Approximate values: calculated results with some random noise added.

Modelling the trigonal CaMg2As2(10-11)/tetragonal Bi2O2Te(103) interface with approximate r²SCAN+rVV10 with HSE06 band edges, one finds that the CBM of CaMg2As2 relative to Bi2O2Te is about 2.24 eV.
Within the approximate DFT-HSE06 approximation, the (0/1−) charge transition level above the VBM for a complex of magnesium on the zinc site and lithium on the zinc site in wurtzite zinc monoxide (P6_3mc) takes the value about -0.33 eV.
Approximate r²SCAN (Ansatz, on VASP's structure) | a-Ti0.50Si0.50/Si interface model 5 with B_Si in plane 3 (site 1, 4 Si in the first shell) | ΦBn shift | about 0.4 eV
Density functional theory with approximate r²SCAN (VASP, relaxed) puts the ΦBn shift for a-Ti0.33Si0.67/Si interface model 4 with S_Si in plane 1 (site 2, 4 Si in the first shell) at about -0.2 eV.
Within the approximate HSE06 + SOC approximation, the VBM of GaN relative to Al0.6875Ga0.3125N for the GaN/Al0.6875Ga0.3125N heterojunction (substrate: GaN(0001)) (remark: this method failed a lab check: barrier for holes) takes the value about 0.48 eV.
The approximate DFT-r2SCAN prediction for the (0/1−) charge transition level above the VBM of a complex of interstitial chlorine and substitutional carbon in elemental silicon-I (remark: the host may rearrange around C_Si–Cl_i(0)) is about 1.39 eV.
The approximate DFT-HSE06 result for the highest transition-state energy among solute hops of V_{Mg}-mediated Na_{Mg} diffusion in cubic MgO (magnesium monoxide) (Fm-3m, rock-salt, triply negative) (remark: The guest and the vacancy have formal charges of one sign, so they may repel, and be kept together only by the definition) is 1.41 eV.
We report the approximate HSE06 + SOC VBM of GaAs relative to In0.75Ga0.25P for the GaAs/In0.75Ga0.25P heterojunction (substrate: GaAs(001)) as about 0.22 eV.
Approximate DFT-r2SCAN predicts the Em (3D) for H migration by the interstitial mechanism in GaAs (F-43m, zinc-blende, charge +1) to be 0.5 eV.
This section concerns MoTeSe on WSeTe, whose CBM of MoTeSe relative to WSeTe in approximate r²SCAN+rVV10 with HSE06 band edges is -1.23 eV.
The approximate DFT-HSE06 value of the E_bind (isolated defects minus complex) for neutral defects for a complex of interstitial hydrogen and scandium on the gallium site in wurtzite gallium mononitride (P6_3mc) is about 0.79 eV.
The approximate r²SCAN+rVV10 with HSE06 band edges data give the CBM of Mg2V2O7 relative to MgF2 for P-1 Mg2V2O7(001) on P42/mnm MgF2(100) as about -2.4 eV.
